1. bilayer BiTe2: ML-r2SCAN+rVV10 (remark: this method failed a lab check) work of adhesion 0.355 J m-2
2. a-Ge25S75: ML-r²SCAN (remark: a learned potential made the glass) static dielectric constant 5.41
3. CoRuZnGe (Pmmm): ML-HSE06 estimated energy band gap 0.00 eV
4. CoRuSn4 (Pm): ML-PBEsol + spin-orbit coupling bulk resistivity at room temperature 49 uOhm cm
5. a-Te72Si20Se8: ML-HSE06 (remark: a learned potential made the glass) estimated band gap Eg excluding band-tail states 1.56 eV
6. Ba2TiPoO6 (Fm-3m): ML-r²SCAN bulk elastic modulus 149 GPa
7. Cs2PbSnI2Cl4 (111) surface (P21/c): ML-r2SCAN+rVV10 surface formation energy 0.22 J m-2
8. Ca3Mg2Zn7 (001) surface (P-1): ML-r²SCAN surface formation energy 0.82 J m-2
9. SrSi/ZnO (0001): ML-r2SCAN with HSE06 band edges (remark: this method failed a lab check) electron injection barrier -0.84 eV
10. double-layer SiAs2: ML-r2SCAN+rVV10 (remark: this method failed a lab check) work of adhesion 0.291 J m-2
11. cubic TbMg (110) on orthorhombic CaMnO3 (100): ML-r2SCAN+rVV10 with HSE06 band edges (remark: this method failed a lab check; 4f levels left out) electron injection barrier -0.22 eV
12. a-Se61Nb24Te15: ML-r2SCAN+rVV10 (remark: a learned potential made the glass) formation energy -0.49 eV per atom
13. film of hexagonal MoSe2 (0001) on cubic ZnAl2S4 (100): ML-r2SCAN+rVV10 (remark: this method failed a lab check) interfacial work of separation 0.24 J m-2
14. Ga2GeS5 (Cmcm), germanium monovacancy (VGe), optimal growth conditions for forming the defect: ML-r2SCAN with HSE06 band edges (remark: further charges may be stable) defect formation energy at mid-gap 1.28 eV
15. a-Te71Ge24Si5: an ML model of a learned potential ρ 5.15 g cm⁻³
16. orthorhombic Ca2Si (100) grown on cubic CaS (100): ML-r2SCAN+rVV10 with HSE06 band edges valence band offset ΔEv (positive if lower in CaS) 2.81 eV
17. a-SiO2-P2O5-B2O3 (molar ratio 59.2:26.8:14.1): ML-r2SCAN with HSE06's shift (remark: a learned potential made the glass; this method failed a lab check) estimated Eg (Tauc) 7.70 eV
18. Ba2Fe2Zn2As3P (P4mm): ML-r²SCAN shear modulus G 35.1 GPa
19. MnAsTe (11-1) surface (P21/c): an ML model of the study of adsorption in HSE06 (starting from r2SCAN's structures) HSE06 ΔE_ads(H) 0.22 eV
20. C12H13CuNO3 (P-1): ML-r2SCAN+rVV10 enthalpy of formation -0.22 eV per atom
21. AgHgOI (Pna21): ML-r²SCAN high-frequency dielectric constant ε∞ (r2SCAN) 5.79
22. Mg2CdWO6 (P21): ML-r2SCANh estimated energy band gap 4.25 eV
23. a-Y2O3-P2O5-SiO2 (molar ratio 55:25.2:19.8): ML-r²SCAN (remark: a learned potential made the glass) static dielectric constant 12.0
24. Ca3SrN4 (Pmn21): ML-r²SCAN enthalpy of formation -0.75 eV per atom
25. a-SiO2/a-HfO2 (oxide layer: 75% Cs + 25% Sn): ML-r²SCAN (remark: a learned potential made the glass; this method failed a lab check; the HfO2 is largely crystalline) ΔVth -1.749 V
26. bilayer MnCoTe4: ML-r2SCAN+rVV10 (remark: this method failed a lab check) work of adhesion 0.512 J m-2
27. PbSnO3/BiLuO3 heterojunction grown on GdScO3(001): an ML model of a dielectric-dependent hybrid + spin-orbit coupling (remark: this method failed a lab check) valence band offset ΔEv (positive if lower in BiLuO3) -0.54 eV
28. AuNb2Te4 (10-12) surface (P3m1): ML-r²SCAN work function φ 4.76 eV
29. K4Mn2Pb2O9 (P21), lanthanum substitutional on lead (LaPb): ML-HSE06 (remark: further charges may be stable) charge-state transition level (+/0) referenced to the VBM 2.00 eV
30. Sn3GeO4 (R3m): ML-r2SCAN+rVV10 effective mass of electrons 0.49 m_e
31. SrZn(CO3)F2 (P1): ML-r²SCAN ε_inf 2.64
32. Ni2NO6 (C2): ML-r2SCAN+U estimated energy band gap 1.01 eV